We used a machine-learned model to estimate what the named method would give for every value below; these are not calculations or measurements. Some random noise has been added.

For Pb (001) in contact with Pd2Si (10-11) (Fe2P type) across an interface containing nitrogen at an areal density of 11.7 nm^-2 (remark: this method has passed no lab check, and failed one on pairs that react), we find the ML-r2SCAN+rVV10 work of separation to be 0.35 J/m².
For a defect pair of a molybdenum substitutional and a nickel substitutional in diamond cubic Si (Fd-3m), the ML-HSE06 binding energy (positive if they attract) (between neutral defects) is 1.0 eV.
We consider titanium at a substitutional site next to lithium at an interstitial site (Ti_Ge–Li_i) in Ge, for which the ML-HSE06 Eb (> 0 is attractive) for neutral pair from neutral constituents is 0.4 eV.
With exchange and correlation described by ML-HSE06, the pairing energy for neutral pair from neutral constituents (positive if bound) for Ti_N–Ta_i in sinoite (disilicon dinitride oxide) is 4.3 eV.
Estimated solute segregation energy (energy with the dopant at its preferred interface site less that with it in the semiconductor) for a substitutional sulfur atom at an interface site in the V3Ge/Si (110) stack (remark: an idealized interface) (ML-r²SCAN): -2.6 eV.
The E_bind (neutral pair from neutral constituents, positive if bound) that ML-HSE06 assigns to the niobium–selenium complex (NbGa–SeP) in zinc-blende GaP is 0.5 eV.
Turning to a niobium–copper defect pair (Nbᵢ–Cuᵢ) in Si, the ML-HSE06 binding energy (positive if they attract) (between neutral defects) amounts to 0.8 eV.
What does ML-HSE06 give for the binding energy (positive if they attract) (between neutral defects) of Li on Si's site next to Mo on Si's site in diamond cubic Si (Fd-3m)? 1.82 eV.
With exchange and correlation described by ML-HSE06, the neutral binding energy (referenced to the two isolated neutral defects, positive if pairing is favoured) for 1L-MoTe2 containing substitutional phosphorus on the Mo site and lithium occupying one Te site as nearest neighbours is about 2.3 eV.
This section concerns the (P_O–Sn_Hf) defect complex in HfSiO4 (I41/amd, No. 141), whose pair binding energy (neutral pair from neutral constituents, positive = bound) in ML-HSE06 is 0.7 eV.
The ML-HSE06 functional places the complex binding energy (sum of the two neutral formation energies minus that of the neutral pair) for a complex of substitutional bromine on the Se site and vanadium substituting for Mo at nearest-neighbour separation in 1L-MoSe2 at 2.1 eV.
For the Vac$_{\mathrm{Si}}$–As$_{\mathrm{Si}}$ center in zinc-blende Si$_{0.5}$Ge$_{0.5}$ (F$\bar{4}$3m, No. 216, compositionally ordered alloy), the ML-HSE06 pair binding energy (energy released on pairing) for neutral defects is 1.5 eV.
The binding energy (separated minus paired, all defects neutral) that ML-HSE06 assigns to 1L-MoTe2 containing a single Mo vacancy and germanium substituting for Te as nearest neighbours is 0.71 eV.
Based on ML-HSE06, the Eb (neutral pair from neutral constituents, energy cost of separating the pair) for a pair made of a B vacancy defect and Cu replacing B in cubic BAs is estimated at 1.1 eV.
According to ML-r2SCAN+rVV10, the relaxed separation work for the Ag (001)/Al-terminated Ti2AlN (0001) (211 MAX type) interface after the addition of chlorine at 2.2 atoms per nm² (remark: this method has passed no lab check, and failed one on pairs that react) equals about 1.6 J/m².
